Sc12Ti6Al (space group Im-3) by ML-r2SCAN → Pugh's ductility index (B/G) 1.93
BaAl2Nb2(AsO4)6 (space group P21/c) by ML-HSE06 → predicted smallest valence-to-conduction band separation at the same k-point 5.10 eV